In place of calculations or measurements, all entries below give a machine-learned model's estimate of what the named method would yield. Some random noise has been added.

Note that the estimated r2SCAN relaxed separation energy per unit area for the AgMg(110)/α-MoB-type MoB(112) stack with 6.5 C atoms per square nanometre between the layers (remark: not checked against measurements) is 1.9 J/m2.
The estimated r2SCAN number for the relaxed work of separation (cost per unit area of detaching the film, with the impurity on the more favourable face) of Sn(100) bonded to NbN(001) (rock salt structure) with 7.2e14 C atoms per square centimetre in between (remark: not checked against measurements) is about 0.40 J/m².
The complex binding energy (sum of the two neutral formation energies minus that of the neutral pair) obtained with estimated HSE06 for the Cd_Al substitutional defect as a nearest neighbour of S at an interstitial site in Al2O3 (R-3c) is 1.93 eV.
In the estimated HSE06 description of SiGe, ordered as zinc blende (the real alloy is random) containing one Cr atom in place of a host Ge atom and P on the Ge sublattice as nearest neighbours, the neutral complex binding energy is about 1.5 eV.
Note that the estimated HSE06 complex binding energy (sum of the two neutral formation energies minus that of the neutral pair) for the first-neighbour pair formed by In occupying one C site and an interstitial Zn atom in C (Fd-3m) is 4.5 eV.
At the estimated r2SCAN level, the work of separation (relaxed separated slabs minus the joined interface, per unit area, with the impurity on its preferred side) for ZnO(10-10) (wurtzite structure) coated with Ir(111), with H at a dose of 6.0e14 cm^-2 at the boundary (remark: not checked against measurements) is 1.2 J/m².
For a system consisting of Sb substituting for Si at the interface between RhSi and Si(001) (remark: an idealized interface), the estimated r2SCAN bulk-to-interface transfer energy (dopant energy at the best interface site minus that in the semiconductor) is -0.77 eV.
For one H atom in an interstitial position in the interfacial region of Ca/Si(001) (remark: an idealized interface), the estimated r2SCAN bulk-to-interface segregation energy is -1.8 eV.
For reference, the estimated r2SCAN interfacial dopant segregation energy for Nb3Ge on Si(111) with an interstitial Cu atom at the interface (remark: an idealized interface) is -1.54 eV.
The estimated HSE06 binding energy (cost of moving the two defects far apart, all species neutral) for SiGe, ordered as zinc blende (the real alloy is random) containing one Cd atom in place of a host Si atom and Sc occupying one Ge site as nearest neighbours is about 1.5 eV.
What does estimated r2SCAN give for the impurity-modified work of separation of an interface holding B at a coverage of 1/3 ML between Ag(001) and rutile-type MgF2(110) (remark: not checked against measurements)? 0.4 J/m².
Note on the SiGa3V complex in germanium: total binding energy (neutral cluster relative to all its separate neutral parts, positive if bound) with estimated HSE06 is 1.4 eV.
If estimated r2SCAN+rVV10 is used for a film of Au(111) on Mo-ended CuAl2-type Mo2B(001) with C at an areal density of 3.3 nm^-2 at the interface (remark: this method has passed no lab check, and failed one on pairs that react), the resulting relaxed separation work is about 2.7 J/m².
Next is the Pb(001)/lithium niobate-type LiNbO3(11-20) stack with 1.3e15 H atoms per square centimetre between the layers (remark: this method failed a lab check: a work of adhesion's change between two substrates), where estimated r2SCAN+rVV10 puts the relaxed interfacial work of separation at 0.30 J/m2.
